# Estimates from a network trained on simulations for materials that may not exist

ML-PBEsol run on Sn3O4 in I4/mmm, #139, (103) slab finished: surface energy = 0.37 J/m²
ML-r²SCAN run on Y7Ag3 in P63mc, (30-31) surface finished: surface energy = 1.08 J/m²
ML-r²SCAN run on Ca2FePt2 in Immm, #71, (015) slab finished: surface energy = 1.04 J/m²
ML-r²SCAN run on Ni2SnSb in Pmmn, #59, (110) slab finished: surface energy = 1.08 J/m²